Estimated by a model fitted to DFT

ML-predicted HSE06 predicts that the Ni_i defect with Zn at a site normally held by Ga as its nearest neighbour in β-Ga2O3 (remark: shallow levels aren't counted) has a ε(+2/+1) above the valence band maximum of 0.22 eV.

ML-HSE06 gives a vacancy of Zr next to interstitial F in monoclinic ZrO2 (remark: shallow levels aren't counted) a -1/-3 thermodynamic level (from VBM) of 2.12 eV.